README: all listed values are machine-learned estimates of what the stated method would give and should not be cited as calculations or measurements. Some random noise has been added.

Next is an empty Si lattice site in the first coordination shell of a substitutional Sc atom in Si (Fd-3m), where ML-predicted HSE06 puts the binding energy (separated minus paired, all defects neutral) at 3.2 eV.
With ML-predicted r2SCAN, the interfacial segregation energy (energy at the preferred interface site, taking the semiconductor interior as zero) for the ScGe/SiGe(110) heterointerface hosting interstitial Cr (remark: an idealized interface) is -1.3 eV.
With exchange and correlation described by ML-predicted r2SCAN, the relaxed film-substrate work of separation for Pd(001) bonded to cubic perovskite-type SrMoO3(110) with 1/3 ML of N in between (remark: not checked against measurements) is 1.18 J/m2.
The ML-predicted HSE06 data give the defect-pair binding energy (all species neutral, positive for attraction) for Cl at an interstitial site next to a single Ti atom replacing Mg in MgO (Fm-3m) as 6.24 eV.
If you need the dopant segregation energy (best interface site relative to the semiconductor interior, negative if the interface is preferred) for a single Al atom replacing Si at the interface that Si(001) forms with PdGa5 (remark: an idealized interface), ML-predicted r2SCAN gives -1.19 eV.
We report the ML-predicted HSE06 defect binding energy (pair and separate parts all uncharged, positive means bound) for a single In atom replacing Ga in the first coordination shell of Cd at a site normally held by Ga in GaAs (F-43m) as about 0.52 eV.
The short answer is that the ML-predicted r2SCAN work of adhesion (energy per area to part the interface into relaxed surfaces, leaving the impurity where the energy is lower) for the Ni(111)/rock salt-type VN(110) stack with Cl at a dose of 8.4e14 cm^-2 between the layers (remark: not checked against measurements) is about 0.1 J/m2.
ML-predicted r2SCAN | Cu(001) deposited over 4.1 Cl atoms per square nanometre on ζ-Fe2N-type Mo2C(111) (remark: not checked against measurements) | relaxed work of separation (impurity left on the energetically preferred surface) | about 0.6 J/m²
We consider one F atom in an interstitial position trapped by the vacancy-centred B3V cluster in Si (Fd-3m), for which the ML-predicted HSE06 interstitial trapping energy (energy before capture minus energy after, neutral charge states throughout) is about 3.43 eV.
Note on the Ir(111)/B-type pentoxide-type Nb2O5(110) junction incorporating O at a dose of 5.4e14 cm^-2 (remark: this method failed a lab check: a work of adhesion's change between two substrates): relaxed film-substrate work of separation with ML-predicted r2SCAN+rVV10 is about 0.4 J/m2.
Density functional theory with ML-predicted r2SCAN puts the relaxed separation work (lower of the values for leaving the impurity on the film or on the substrate) for Sb(0001) bonded to Hf-ended HfB2(0001) (aluminium diboride structure) with 2.00 ML of B in between (remark: not checked against measurements) at 1.2 J/m2.
In the case of the Ir(111)/α-silicon nitride-type Si3N4(0001) interface after the addition of F impurities at 1.3e15 cm⁻² (remark: this method failed its lab check), the relaxed separation work from ML-predicted r2SCAN+rVV10 is 1.0 J/m².
We report the ML-predicted HSE06 interstitial trapping energy for Sc at an interstitial site added to a dopant-vacancy complex of composition Zn2V in Si (Fd-3m) (remark: all defects neutral) as about 3.2 eV.
In the case of the Ga-on-Si substitution at the interface of LaB6 on Si(001) (remark: an idealized interface), the segregation energy per atom (most stable interface position minus a position inside the semiconductor) from ML-predicted r2SCAN is -0.9 eV.
With the ML-predicted r2SCAN functional, the impurity-modified work of separation for thortveitite-type Y2Si2O7(110) covered first with Ti impurities at 3.8e14 cm⁻² and then with Pt(001) (remark: not checked against measurements) works out to 1.46 J/m².
The entry for Ni(001) bonded to RuO2(110) (rutile structure) with S at a dose of 2.6e14 cm^-2 in between (remark: this method has passed no lab check, and failed one on pairs that react) records the ML-predicted r2SCAN+rVV10 relaxed adhesion energy (work per area to split the interface, minimized over which surface keeps the impurity) as 1.75 J/m².
For an interface holding 6.4e14 atoms/cm² of O between Ta(110) and Co2Si-type Ni2Si(100) (remark: this method has passed no lab check, and failed one on pairs that react), the ML-predicted r2SCAN+rVV10 impurity-modified work of separation is 1.78 J/m².
